Learned estimates of DFT results for known or invented materials (not simulated directly).

[ML-r2SCAN] trigonal Hf2Ni3CuAl2 (space group P3m1): 13 component of the elastic stiffness tensor in Voigt notation = 95 GPa
[ML-r2SCAN] tetragonal Ta2MgFe (space group P4/mmm): 13 component of the elastic stiffness tensor in Voigt notation = 87 GPa